Machine-learning estimates, not calculations

ML-r2SCAN+rVV10 run on I4/mcm Ir3Si(101) on I4/mcm CoSn2(100) finished: separation work = 2.72 J/m2